ML-r2SCAN+rVV10 predicts that triclinic SeO in P1 (at 300 K) has an isotopically pure lattice thermal conductivity of 1.29 W/(m K).